Estimated by a model fitted to DFT

A complex of Fe at an interstitial site and S substituting for Si at nearest-neighbour separation in diamond cubic Si (Fd-3m) was studied in surrogate HSE06, where its E_B (neutral) equals 0.96 eV.
N replacing a C atom beside Al substituting for Si in zinc-blende SiC was studied in estimated HSE06, where its fixed-charge binding energy for Al_Si(-1) + N_C(+1) → Al_Si–N_C(0) equals 0.95 eV.
Within ML-HSE06, substitutional B on the Al site and substitutional Ge on the Al site side by side in corundum (Al2O3) is found to have a binding energy of the complex formed via B_Al(0) + Ge_Al(+1) → B_Al–Ge_Al(+1) of 0.38 eV.
A complex of substitutional Ta on the Mo sublattice and a Li atom at an interstitial site in bulk 2H-MoS2 was studied in ML-estimated HSE06, where its complex binding energy for total charge 0 equals 0.37 eV.
The first-neighbour pair formed by a single Ca atom replacing Sn and an interstitial Na atom in rutile SnO2 was studied in ML-HSE06, where its binding energy (positive if they attract) (Ca_Sn(-2) + Na_i(+1) → Ca_Sn–Na_i(-1)) equals 1.19 eV.
The Hf-on-Si substitution directly beside a vacancy on the N sublattice in β-Si3N4 (P63/m) was studied in estimated HSE06, where its energy lowering upon pairing, Hf_Si(0) + v_N(-1) → Hf_Si–v_N(-1) equals 2.04 eV.
F at a site normally held by O directly beside substitutional Fe on the Zr site in monoclinic ZrO2 (P21/c) was studied in ML-predicted HSE06, where its binding energy for F_O(+1) + Fe_Zr(-2) → F_O–Fe_Zr(-1) equals 0.75 eV.
Within estimated HSE06, Sr replacing a Ti atom beside a Lu atom occupying a Ti site in anatase TiO2 is found to have a binding energy evaluated at the host's own trapped hole's level of -0.29 eV.
C on the O site paired with an extra, interstitial Li atom in α-quartz SiO2 was studied in estimated HSE06, where its binding energy at E_F = mid-gap equals 0.57 eV.
Within ML-HSE06, the In-on-C substitution immediately neighbouring the As_C substitutional defect in diamond is found to have a neutral-state association energy of 3.2 eV.
A nearest-neighbor pair of a Sn_Hf substitution and oxygen substituting for hafnium in monoclinic HfO2 was studied in surrogate HSE06, where its energy gain upon O_Hf(+2) + Sn_Hf(0) → O_Hf–Sn_Hf(+2) equals 0.38 eV.
A complex of calcium in place of one silicon atom and a H_i interstitial in zircon, ZrSiO4 was studied in ML-estimated HSE06, where its binding energy when E_F lies at the valence band's top equals 0.32 eV.
Within ML-predicted HSE06, Y substituting for Ga immediately neighbouring an interstitial Ni atom in β-Ga2O3 is found to have a pair binding energy for a Fermi level at the conduction band's bottom of 0.16 eV.
The Cd_Zr-F_i pair in Hf0.5Zr0.5O2 in hafnia's polar orthorhombic form, with Hf and Zr in alternate (001) planes was studied in ML-estimated HSE06, where its pair binding energy (Cd_Zr(-1) + F_i(0) → Cd_Zr–F_i(-1)) equals 1 eV.
The F_i-O_i pair in bixbyite In2O3 was studied in estimated HSE06, where its binding energy of the complex formed via F_i(-1) + O_i(+1) → F_i–O_i(0) equals 0.73 eV.
Ga on In's site next to Y on In's site in zinc-blende InP was studied in ML-estimated HSE06, where its binding energy of the complex formed via Ga_In(0) + Y_In(0) → Ga_In–Y_In(0) equals 0.02 eV.
Within ML-estimated HSE06, the nearest-neighbour pair of interstitial Ni and one La atom in place of a host Ga atom in wurtzite GaN is found to have a complex binding energy for total charge 0 of 0.24 eV.
Ge replacing a B atom next to a Re_B substitution in h-BN (P63/mmc) was studied in estimated HSE06, where its stabilization energy of the pair in Ge_B(0) + Re_B(0) → Ge_B–Re_B(0) equals 1.67 eV.
Within ML-predicted HSE06, a complex of substitutional Mo on the Ge sublattice and P in place of one O atom in rutile GeO2 (P42/mnm) is found to have a complex binding energy, Mo_Ge(+2) + P_O(0) → Mo_Ge–P_O(+2) of 0.48 eV.
Substitutional N on the Ge sublattice next to Zn at a Ge site in diamond-cubic Ge was studied in surrogate HSE06, where its energy lowering upon pairing, N_Ge(+1) + Zn_Ge(-2) → N_Ge–Zn_Ge(-1) equals 1.41 eV.
Sc at a site normally held by Zn adjacent to one Fe atom in an interstitial position in wurtzite ZnO was studied in ML-predicted HSE06, where its binding energy (positive if they attract) (Sc_Zn(+1) + Fe_i(+1) → Sc_Zn–Fe_i(+2)) equals -0.5 eV.
Within estimated HSE06, the In_Ga-Mn_Ga complex in zinc-blende GaP (F-43m) is found to have a binding energy of the neutral pair of 0.1 eV.
The nearest-neighbour pair of the N interstitial and one In atom in place of a host Ge atom in SiGe, ordered as zinc blende (the real alloy is random) was studied in ML-estimated HSE06, where its binding energy (positive if they attract) (Fermi level at mid-gap) equals 0.33 eV.
A single B atom replacing Al with As substituting for N as its nearest neighbour in wurtzite AlN (P63mc) was studied in ML-HSE06, where its energy gain upon As_N(+3) + B_Al(+1) → As_N–B_Al(+4) equals 1.94 eV.